Bi2Te3 monolayer supported on VTe2 by ML-r2SCAN+rVV10 with HSE06 band edges (remark: this method failed a lab check) → electron barrier -0.2 eV
tetragonal TaRu(101)/hexagonal Tb(10-10) by ML-r2SCAN+rVV10 (remark: this method failed a lab check) → work of separation 3.3 J/m²
Sr4P2O (space group P2_1/c, #14), (10-2) slab by ML-r²SCAN → ionization potential 2.5 eV
Rb4LiAl3F12 (space group Im-3m, #229) by ML-r²SCAN → mean electron effective mass 0.9 electron masses
Ti2GaN (space group P4/nmm, #129), (111) slab by ML-r²SCAN → work function 4.0 eV
Zn2GaPN4 (space group Pc) by ML-r²SCAN → formation energy -0.6 eV per atom
strontium yttrium oxide (SrY2O4) (space group Cmcm, #63), V_Sr migration, ion charge: 2, path: the easiest by ML-HSE06 on a learned potential's paths → migration barrier 1.2 eV
MoW7S16 (space group P6_3/mmc, #194), H interstitial (H_i) by ML-r2SCAN+rVV10 with HSE06 band edges (remark: further charges may be stable) → transition level above valence band (0/-1) 1.3 eV
Ti5Pb3Si (space group P4_12_12, #92), (112) slab by ML-r²SCAN → surface energy 1.3 J/m²
Mg4Rh5Sn (space group P4/mmm, #123), (110) slab by ML-r²SCAN → work function 4.4 eV
MgCdS2 (space group R-3m) by ML-HSE06 → electronic permittivity 6.0
Pd (space group Fm-3m), dilute Fe solute by ML-r²SCAN → heat of solution from its element -0.8 eV
HoNiGa2 (space group P-4m2, #115), (114) slab by ML-r²SCAN → adsorption energy of CH3 by r2SCAN 0.2 eV
junction between Na0.5K0.5TaO3 and SrTiO3 grown on GdScO3(001) by an ML model of a dielectric-dependent hybrid+SOC (remark: this method failed a lab check) → electron barrier from the first layer into the second -0.1 eV
La2O3(0001) covered by Sc(0001) by ML-r2SCAN+rVV10 (remark: this method failed a lab check) → work of separation 1.7 J/m²
GeS2 (space group I-42d), interstitial Pd by an ML model of the study of a defect (r2SCAN, against HSE06's band edges) (remark: further charges may be stable) → defect's formation energy in mid-gap, under the growth that favours it 1.3 eV